formula, space group, case, functional, median free path (heat carriers) [nm]
Nb2CrLiO7, "P21, no. 4", T = 300 K, ML-r²SCAN+U, 38
BiCo2Nb2Sb, "I-42d, no. 122", T = 300 K, ML-DFT (r2SCAN), 65
Sr2CaLa4Y2O12, P-1, at 300 K, ML-r²SCAN+rVV10, 42
SrMn2Bi2, I4/mmm, at 300 K, ML-r²SCAN+rVV10, 9.0
CuBa2H6, "Cmc21, no. 36", T = 300 K, ML-DFT (r2SCAN), 26.2
WBa2Na2O2S4, "P-1, no. 2", T = 300 K, ML-DFT (r2SCAN), 14.1
Sr2BiGaSe5, Cmc21, at 300 K, ML-r²SCAN+rVV10, 15.2
K2CsBS3, "Pnma, no. 62", T = 300 K, ML-DFT (r2SCAN), 7.2
Na2SiO3 (sodium metasilicate), "Cmc21, no. 36", T = 300 K, ML-DFT (r2SCAN), 24.6
Ca6O, "R-3m, no. 166", T = 300 K, ML-DFT (r2SCAN), 18.2
Ra3BPS7, Pnma, at 300 K, ML-r²SCAN+rVV10, 17.4
PbFe2V4SrO14, "P2, no. 3", T = 300 K, ML-r²SCAN+U, 12.5
BiSeBr (bismuth selenobromide), "Pnma, no. 62", T = 300 K, ML-r²SCAN+rVV10, 12.1
Ca6P3N, "R-3, no. 148", T = 300 K, ML-r²SCAN+rVV10, 48
SmNaS2, "R-3m, no. 166", T = 300 K, ML-r²SCAN+rVV10, 19.7
Al16GeSi7Se8, I-4, at 300 K, ML-r²SCAN+rVV10, 157
LiY2Ni5O11, P-1, at 300 K, ML-r²SCAN+U, 42
MnPO4Cl, "P-1, no. 2", T = 300 K, ML-r²SCAN+U, 27.5
TbCoO3, Pnma, at 300 K, ML-r²SCAN+U+rVV10, 77
BaBOF3, "P21/c, no. 14", T = 300 K, ML-DFT (r2SCAN), 4.5
AuSb3P6S24, "R3, no. 146", T = 300 K, ML-DFT (r2SCAN), 20.1
AlZn2CuSe4, "I-42m, no. 121", T = 300 K, ML-r²SCAN+rVV10, 175
Yb2Sn2O7, Fd-3m, at 300 K, ML-DFT (r2SCAN), 72
ZnCu8Si2Ag4O16, P-1, at 300 K, ML-DFT (r2SCAN), 8.3
ordered Ga0.2Al0.8Sb, "Imm2, no. 44", T = 300 K, ML-r²SCAN+rVV10, 536
VOCl3, Cmmm, at 300 K, ML-r²SCAN+rVV10, 4.9
CuFe2Sb2O10H2, "Pm, no. 6", T = 300 K, ML-r²SCAN+U, 40
Ti2Cs3Br9, "P63/mmc, no. 194", T = 300 K, ML-r²SCAN+U+rVV10, 8.3
Ti4Mg2CaGe2O15, "Ama2, no. 40", T = 300 K, ML-DFT (r2SCAN), 20.4
HfY2O5, "Pnma, no. 62", T = 300 K, ML-DFT (r2SCAN), 54
Cu3AcS3, "P-1, no. 2", T = 300 K, ML-DFT (r2SCAN), 19.1
AgY3O6, "Cmc21, no. 36", T = 300 K, ML-r²SCAN+U, 33.3